Estimates for ideal, clean interfaces

Q: What does estimated r2SCAN+rVV10 give for the P-62m TaN(10-10)/P-6m2 WC(10-11) interface?
A: The work of separation is 4.63 J/m².

Q: What does estimated r2SCAN+rVV10 give for P21/c LaTaO4(100) on Pnma LaRhO3(001)?
A: The work of separation is 1.57 J/m².

Q: What does estimated r2SCAN+rVV10 give for P4/mmm NbIr(101) on I41/amd BaCu2O2(001) (remark: this method failed a lab check: work of separation)?
A: The work of separation is 2.32 J/m².

Q: What does estimated r2SCAN+rVV10 give for the P-6m2 WC(10-10)/Fm-3m Ag(110) interface?
A: The work of separation is 2.41 J/m².